Machine-learning estimates:

ML-DFT (r2SCAN) gives rhombohedral AgSn(SO₄)₂ in R3̄ (calculated at 300 K) an isotopically pure lattice thermal conductivity of 0.89 W/(m K).

ML-DFT (r2SCAN) gives cubic Sb₁₂O₁₆(AsO₄) in I23 a bulk modulus of 43.2 GPa.

ML-DFT (r2SCAN) gives the (20-1) surface of MnCr2S4 in C2/m an adsorption energy of HCOO by r2SCAN of -0.98 eV.

ML-r2SCAN with HSE06 band edges predicts that the interface between YNi and GaP (100) (remark: this method failed a lab check) has an electron barrier of 0.93 eV.